Machine-learning estimates, not calculations

At the ML-HSE06 level, interstitial H next to interstitial Mo in bulk 2H-MoS2 shows a binding energy (positive if they attract) (H_i(-1) + Mo_i(+1) → H_i–Mo_i(0)) of 1.68 eV. At the ML-predicted HSE06 level, the Ga_Sb-S_Sb complex in zinc-blende GaSb shows a complex binding energy with E_F at mid-gap of 0.52 eV. According to ML-estimated HSE06, a Na_i interstitial beside a Mg_In substitution in bixbyite In2O3 has a binding energy associated with Mg_In(-1) + Na_i(+1) → Mg_In–Na_i(0) of 0.65 eV. According to ML-predicted HSE06, a nearest-neighbor pair of a Na_B substitution and carbon in place of one nitrogen atom in bulk hexagonal BN has a defect-pair binding energy for C_N(0) + Na_B(-1) → C_N–Na_B(-1) of 1.47 eV. According to ML-estimated HSE06, Mg at an Al site next to Mn on the Al site in α-Al2O3 has a binding energy (positive if they attract) (Mg_Al(-1) + Mn_Al(+1) → Mg_Al–Mn_Al(0)) of 0.6 eV. According to ML-predicted HSE06, a complex of C replacing a Sr atom and a Si atom occupying a Ti site in tetragonal SrTiO3 has an energy released by the reaction C_Sr(+3) + Si_Ti(0) → C_Sr–Si_Ti(+3) of 0.39 eV. According to ML-estimated HSE06, the 1NN complex of F at a site normally held by Si with S at a site normally held by C in 4H-SiC has a fixed-charge binding energy (q = +2) of 2.14 eV. According to estimated HSE06, the Ta_Ga-Cu_i pair in β-Ga2O3 has a binding energy with pair and constituents neutral of 0.55 eV. According to surrogate HSE06, a complex of an iron atom occupying a hafnium site and lutetium on the hafnium site in monoclinic HfO2 has an energy lowering upon pairing, Fe_Hf(-1) + Lu_Hf(-1) → Fe_Hf–Lu_Hf(-2) of -0.14 eV. According to surrogate HSE06, Cd on In's site next to Lu on Zn's site in crystalline InGaZnO4, with Ga and Zn ordered in rows has a binding energy (positive if they attract) (Fermi level at mid-gap) of 0.41 eV. According to ML-predicted HSE06, the Na_Cd-Nb_Cd complex in zinc-blende CdTe has a binding energy (positive if they attract) (Na_Cd(-1) + Nb_Cd(+1) → Na_Cd–Nb_Cd(0)) of 0.32 eV. According to ML-predicted HSE06, one Cl atom in place of a host O atom with one Sn atom in place of a host Sc atom as its nearest neighbour in C-type Sc2O3 has a binding energy (attraction positive) for Cl_O(+1) + Sn_Sc(-1) → Cl_O–Sn_Sc(0) of 0.71 eV.